# Predictions of a model fitted to DFT for known or invented materials (not simulated directly)

When YSc(PO4)2 (I-4m2, #119) is calculated with ML-r2SCAN, the hydrostatic d coefficient magnitude is 0.08 pC/N.
We ran ML-r2SCAN on Ca4Al6O12S (Pc) and found that its hydrostatic d coefficient magnitude is 0.59 pC/N.
We ran ML-r²SCAN+rVV10 and r²SCAN on YInSe3 (P3m1) and found that its hydrostatic d coefficient magnitude is 3.61 pC/N.
When half-Heusler LiMgN is calculated with ML-r2SCAN, the hydrostatic d coefficient magnitude is 0.17 pC/N.
When SrNiLu2O5 (C2, #5) is calculated with ML-r2SCAN, the hydrostatic d coefficient magnitude is 2.75 pC/N.
When In3Ga17Sb4P16 (P-6, #174) is calculated with ML-r²SCAN+rVV10 and r²SCAN, the hydrostatic d coefficient magnitude is 0.28 pC/N.
When Sr4Ca3PbW3O21 (P-4m2, #115) is calculated with ML-r²SCAN+U, the hydrostatic d coefficient magnitude is 0.00 pC/N.
When Ba2LiTa3O10 (Ima2, #46) is calculated with ML-r2SCAN, the hydrostatic d coefficient magnitude is 3.97 pC/N.
We ran ML-r²SCAN+U on La2Co2TeSO12 (P312) and found that its hydrostatic d coefficient magnitude is 0.07 pC/N.
We ran ML-r2SCAN on LaAsO4 (P6222, #180) and found that its hydrostatic d coefficient magnitude is 0.00 pC/N.
When Ga2Se2S (I41md, #109) is calculated with ML-r²SCAN+rVV10 and r²SCAN, the hydrostatic d coefficient magnitude is 1.15 pC/N.
We ran ML-r²SCAN+U and HSE06 on BaCuSnF6 (C2, #5) and found that its hydrostatic d coefficient magnitude is 8.17 pC/N.
We ran ML-r²SCAN+rVV10 and r²SCAN on Ga2SiTe (I-42d, #122) and found that its hydrostatic d coefficient magnitude is 0.02 pC/N.
We ran ML-r2SCAN on BaMg3Zr4O12 (Pm, #6) and found that its hydrostatic d coefficient magnitude is 1.97 pC/N.
We ran ML-r2SCAN on GeTi2O6 (Cm, #8) and found that its hydrostatic d coefficient magnitude is 5.07 pC/N.
We ran ML-r²SCAN+U and HSE06 on AcMgMnPbO6 (Pc, #7) and found that its hydrostatic d coefficient magnitude is 7.40 pC/N.
When Ba2Nb2O7 (P21, #4) is calculated with ML-r2SCAN, the hydrostatic d coefficient magnitude is 13.92 pC/N.
When Ga7InSb8 (F-43m, #216) is calculated with ML-r²SCAN+rVV10 and r²SCAN, the hydrostatic d coefficient magnitude is 0.00 pC/N.
We ran ML-r2SCAN on SnCaW2O8 (I-4m2, #119) and found that its hydrostatic d coefficient magnitude is 0.03 pC/N.
When RaPbGeO4 (P212121, #19) is calculated with ML-r2SCAN, the hydrostatic d coefficient magnitude is 0.03 pC/N.
When CaAg2SnSeS3 (P1, #1) is calculated with ML-r²SCAN+rVV10 and r²SCAN, the hydrostatic d coefficient magnitude is 5.58 pC/N.
We ran ML-r2SCAN on BaCa7Nb16O32 (Cm, #8) and found that its hydrostatic d coefficient magnitude is 1.39 pC/N.
When Ag6PSe5I (Cc, #9) is calculated with ML-r2SCAN, the hydrostatic d coefficient magnitude is 6.01 pC/N.